Compound, Space group, Functional, Plasmonic quality −ε1/ε2 at 633 nm
rhombohedral Dy2FeCo3, R-3m, ML-r2SCAN, 0.10